Machine-learning estimates, not calculations

ML-estimated r²SCAN+rVV10 gives a film of PtSb(10-10) (P6_3/mmc) on RbSmS2(0001) (R-3m) (remark: this method failed a lab check: work of separation) a work of separation (WoS) of 0.29 J/m².
ML-estimated r²SCAN+rVV10 gives a film of Pd2Si(10-10) (P-62m) on Be(10-11) (P6_3/mmc) a work of separation (WoS) of 3.27 J/m².